Estimates, from a fitted model

For each compound: ML-estimated highest zone-centre phonon frequency [cm⁻¹]; ML-estimated thermal conductivity k [W/(cm K)]; ML-estimated formation enthalpy [eV per atom]; ML-estimated volume per atom V₀ [Å³]
Mn2FeH6 = 1802 0.047 -0.12 7.22
Sr2Fe0.6Ni0.4TeO6 = 758 0.028 -2.30 12.47
IrPdSe4 = 262 0.048 -0.37 19.92
LiTb2C2 = 775 0.09 -0.39 17.08
MnPdO4 (space group #109) = 714 0.14 -1.13 10.12
Mn2CdTe2O8 = 727 0.020 -1.54 12.55
Y2Zn2GeO7 = 758 0.036 -2.79 12.54
MgZnY0.03Fe3.97O8 (space group Fd-3m) = 691 0.066 -1.96 10.57
NaBr2O6 = 887 0.016 -0.36 15.34
EuCrPO = 512 0.038 -1.94 16.42
Li6DyI3Cl6 = 321 0.0065 -1.96 24.3
Li2Zn(WO4)2 = 906 0.020 -2.26 11.01
Ca3.6Sm0.4Bi3 = 197 0.008 -0.98 31.9
Hf0.06Zr0.94SiO4 = 1009 0.11 -3.53 10.90
LuCoOSe2 = 471 0.021 -1.63 17.53
Sr2ZnSO6 = 1057 0.021 -2.50 12.35
Cd0.08Hg1.92PCl2 = 427 0.0055 -0.60 24.4
Ca2LiIO6 = 739 0.023 -2.11 11.81
AgCo3I10 = 219 0.0065 -0.28 34.3
CaV2S5 = 488 0.022 -1.30 19.81
MnLa2O4 = 598 0.026 -3.27 14.50
Nd5Bi3Br = 153 0.029 -1.22 29.4
Tb3AlAsV3O16 = 952 0.032 -2.95 12.89
Co2FeBiS6 (space group #146) = 394 0.020 -0.48 18.49